Approximate values from a learned model for known or invented materials (not simulated directly).

Within ML-r2SCAN+rVV10, Cd (0001) with a BaMg2As2 (10-11) overlayer (remark: this method failed a lab check) is found to have a separation work of 0.76 J m⁻².

TiAl (101) with a LaP (100) overlayer was studied in ML-r2SCAN+rVV10 (remark: this method failed a lab check), where its separation work equals 1.76 J m⁻².

R-3m NaInSe2(10-14) on P63mc CdSe(0001)A was studied in ML-r2SCAN+rVV10 (remark: this method failed a lab check), where its separation work equals 0.53 J m⁻².

Within ML-r2SCAN+rVV10, Ibam Ba2ZnBi2(110) on I41/amd HfSiO4(100) (remark: this method failed a lab check) is found to have a separation work of 0.61 J m⁻².

Within ML-r2SCAN+rVV10, Te (10-10) with an In (101) overlayer, lattice match 2 (remark: this method failed a lab check) is found to have a separation work of 0.64 J m⁻².

Ga2Te5 (101) with a hexagonal GaN (10-10) overlayer was studied in ML-r2SCAN+rVV10 (remark: this method failed a lab check), where its separation work equals 1.02 J m⁻².

Within ML-r2SCAN+rVV10, CdP2 (110) with a CuSe2 (010) overlayer (remark: this method failed a lab check) is found to have a separation work of 0.65 J m⁻².

SrHfO3 (001) with an AgBr (100) overlayer was studied in ML-r2SCAN+rVV10 (remark: this method failed a lab check), where its separation work equals 0.99 J m⁻².

K2O (111) with a ZnO (11-20) overlayer was studied in ML-r2SCAN+rVV10 (remark: this method failed a lab check), where its separation work equals 0.78 J m⁻².

KSnAs (10-10) with a CuSe2 (101) overlayer was studied in ML-r2SCAN+rVV10 (remark: this method failed a lab check), where its separation work equals 0.74 J m⁻².

Within ML-r2SCAN+rVV10, R32 Ni3Se2(10-11) on Fm-3m NdSb(100) (remark: this method failed a lab check) is found to have a separation work of 1.03 J m⁻².

CaCl2 (010) with a PrPt2 (100) overlayer was studied in ML-r2SCAN+rVV10 (remark: this method failed a lab check), where its separation work equals 0.83 J m⁻².